ML estimates for known or invented materials (not calculations):

ML-DFT-r2SCAN run on Nb₃TaN(111) surface in Pm-3m, no. 221 finished: tensile surface stress averaged over directions = 1.31 N/m
ML-DFT-r2SCAN run on YAu(100) surface in Pnma, no. 62 finished: tensile surface stress averaged over directions = 0.86 N/m
ML-DFT-r2SCAN run on BaC₂ (barium carbide) in C2/c, no. 15, (11-1) surface finished: tensile surface stress averaged over directions = 0.38 N/m
ML-DFT-r2SCAN run on Ru₃In₂(100) surface in P4/mbm, no. 127 finished: tensile surface stress averaged over directions = 1.74 N/m